{"compound": "SnRaNa₂S₄", "space_group": "I-42m", "system": "at 300 kelvin", "method": "ML-r²SCAN+rVV10", "isotopically pure lattice thermal conductivity [W/(m K)]": 1.2}